Calculated results with some random noise added

According to approximate HSE06, a complex of fluorine at a carbon site and a vacancy on the silicon site in 4H-SiC (remark: v_Si can rearrange into a lower defect) has a binding energy (positive if they attract) (F_C(+1) + v_Si(-3) → F_C–v_Si(-2)) of 4.43 eV.

According to approximate HSE06, a vacancy of Ge next to interstitial H in SiGe, ordered as zinc blende (the real alloy is random) (remark: v_Ge–H_i(-2) can rearrange into a lower defect; v_Ge(-1) can rearrange into a lower defect) has a binding energy (positive if they attract) (v_Ge(-1) + H_i(-1) → v_Ge–H_i(-2)) of 1.45 eV.

According to approximate HSE06, a single Mg atom replacing Si adjacent to As on the Si sublattice in low quartz (SiO2) (remark: As_Si–Mg_Si(-3) has rearranged away from the named sites; the host may rearrange around As_Si–Mg_Si(-3); As_Si–Mg_Si(-3) may not be converged) has a binding energy of the -3 complex of -1.41 eV.

According to approximate HSE06, a complex of germanium substituting for silicon and a V_N vacancy in β-Si3N4 has a binding energy for E_F pinned at the valence band's top of 0.16 eV.

At the approximate HSE06 level, a nearest-neighbor pair of interstitial H and Te on the Sb site in zinc-blende GaSb (remark: the host may rearrange around Te_Sb–H_i(0); the host may rearrange around H_i(-1)) shows an equilibrium binding energy at the conduction band's bottom of 0.53 eV.

At the approximate HSE06 level, the first-neighbour pair formed by substitutional In on the Ge site and one N atom in place of a host Ge atom in Ge-I shows a binding energy with the Fermi level at mid-gap of 1.2 eV.

At the approximate HSE06 level, Ge on Zr's site next to Si on Zr's site in monoclinic ZrO2 shows a binding energy (positive if they attract) (Ge_Zr(-2) + Si_Zr(0) → Ge_Zr–Si_Zr(-2)) of 0.4 eV.

According to approximate HSE06, the B_Mg-B_Mg complex in rock-salt MgO has a binding energy for B_Mg(-1) + B_Mg(0) → B_Mg–B_Mg(-1) of 4.64 eV.

According to approximate HSE06, a nearest-neighbor pair of an extra, interstitial hydrogen atom and silicon in place of one scandium atom in cubic Sc2O3 (Ia-3) has a binding energy (positive if they attract) (Si_Sc(-1) + H_i(-1) → Si_Sc–H_i(-2)) of -0.27 eV.

At the approximate HSE06 level, the nearest-neighbour configuration of Sr occupying one La site and N substituting for O in hexagonal La2O3 (P-3m1) (remark: the host may rearrange around N_O–Sr_La(+1); the host may rearrange around N_O(+2)) shows a stabilization energy of the pair in N_O(+2) + Sr_La(-1) → N_O–Sr_La(+1) of 0.6 eV.

At the approximate HSE06 level, a F_N substitution next to a H atom at an interstitial site in wurtzite GaN shows a binding energy of the pair in charge state +1 of 2.13 eV.

According to approximate HSE06, the Al_C substitutional defect and one Sn atom in place of a host C atom on neighbouring sites in cubic diamond (C) has an association energy for Al_C(-1) + Sn_C(0) → Al_C–Sn_C(-1) of -1.92 eV.